Properties predicted by machine learning for real and hypothetical materials (not simulated directly).

ML-r2SCAN shifted to the HSE06 gap run on Ca5Si2O8F2 (P21/c) finished: optical absorption edge at 1 μm⁻¹ (direct transitions only) = 7.0 eV
ML-r2SCAN+rVV10 shifted to the HSE06 gap run on Ba3TeS2 (P-3m1) finished: optical absorption edge at 1 μm⁻¹ (direct transitions only) = 2.6 eV
ML-r2SCAN+rVV10 shifted to the HSE06 gap run on Cs2NaLiW2S8 (C2) finished: optical absorption edge at 1 μm⁻¹ (direct transitions only) = 2.7 eV
ML-r2SCAN+rVV10 shifted to the HSE06 gap run on Ba2YAgTe4 (P2/m) finished: optical absorption edge at 1 μm⁻¹ (direct transitions only) = 2.2 eV
ML-r2SCAN+rVV10 shifted to the HSE06 gap run on Sr3ScAgTe4Se (P21/c) finished: optical absorption edge at 1 μm⁻¹ (direct transitions only) = 1.9 eV
ML-r2SCAN+rVV10 shifted to the HSE06 gap run on Na12SiTe12Mo3 (R-3) finished: optical absorption edge at 1 μm⁻¹ (direct transitions only) = 1.2 eV
ML-r2SCAN shifted to the HSE06 gap run on Tm2Al3In3Br2O11 (Pmmn) finished: optical absorption edge at 1 μm⁻¹ (direct transitions only) = 4.0 eV
ML-r2SCAN+rVV10 shifted to the HSE06 gap run on SrPr2Al2O7 (I4/mmm) finished: optical absorption edge at 1 μm⁻¹ (direct transitions only) = 5.4 eV
ML-r2SCAN shifted to the HSE06 gap + SOC run on YVO4 (Cmcm) finished: optical absorption edge at 1 μm⁻¹ (direct transitions only) = 4.9 eV
ML-r2SCAN+rVV10 shifted to the HSE06 gap run on Tl4Bi2S5 (Pnma) finished: optical absorption edge at 1 μm⁻¹ (direct transitions only) = 1.7 eV
ML-r2SCAN+rVV10 shifted to the HSE06 gap run on CsYbBr3 (Pnma) finished: optical absorption edge at 1 μm⁻¹ (direct transitions only) = 3.4 eV
ML-r2SCAN shifted to the HSE06 gap + SOC run on RbYbI3 (Pmma) finished: optical absorption edge at 1 μm⁻¹ (direct transitions only) = 2.9 eV
ML-r2SCAN+rVV10 shifted to the HSE06 gap run on CaPdBr3 (P-1) finished: optical absorption edge at 1 μm⁻¹ (direct transitions only) = 2.0 eV
ML-r2SCAN+U shifted to the HSE06 gap run on Ba3ScTa2O9 (Cm) finished: optical absorption edge at 1 μm⁻¹ (direct transitions only) = 1.1 eV
ML-r2SCAN+rVV10 shifted to the HSE06 gap run on C12H8CaN2O6 (P21/c) finished: optical absorption edge at 1 μm⁻¹ (direct transitions only) = 4.1 eV
ML-r2SCAN+rVV10 shifted to the HSE06 gap run on Ba6Rh2PI3 (C2/m) finished: optical absorption edge at 1 μm⁻¹ (direct transitions only) = 1.5 eV
ML-r2SCAN shifted to the HSE06 gap + SOC run on Fr2KInF6 (Fm-3m) finished: optical absorption edge at 1 μm⁻¹ (direct transitions only) = 7.5 eV
ML-r2SCAN+rVV10 shifted to the HSE06 gap run on C11H13CuTe5O4 (P-1) finished: optical absorption edge at 1 μm⁻¹ (direct transitions only) = 1.3 eV
ML-r2SCAN shifted to the HSE06 gap run on Tl2CaCr2O8 (R-3m) finished: optical absorption edge at 1 μm⁻¹ (direct transitions only) = 3.5 eV
ML-r2SCAN+U shifted to the HSE06 gap run on Sr3HfIrRu3O13 (P3m1) finished: optical absorption edge at 1 μm⁻¹ (direct transitions only) = 1.2 eV
ML-r2SCAN shifted to the HSE06 gap run on K2Lu2HfO6 (C2/m) finished: optical absorption edge at 1 μm⁻¹ (direct transitions only) = 6.0 eV
ML-r2SCAN+U shifted to the HSE06 gap run on SrHgF4 (R-3) finished: optical absorption edge at 1 μm⁻¹ (direct transitions only) = 5.0 eV
ML-r2SCAN+rVV10 shifted to the HSE06 gap run on K2Te4S (P-1) finished: optical absorption edge at 1 μm⁻¹ (direct transitions only) = 1.1 eV
ML-r2SCAN+rVV10 shifted to the HSE06 gap run on Ga2SnGeS6 (Fdd2) finished: optical absorption edge at 1 μm⁻¹ (direct transitions only) = 2.6 eV